Estimated by a model fitted to DFT

{"formula": "orthorhombic LaAsTe (001) on trigonal CaZn₂As₂ (101̄1)", "xc": "ML-r2SCAN+rVV10", "work per unit area to separate the interface into two free surfaces [J/m²]": 0.78}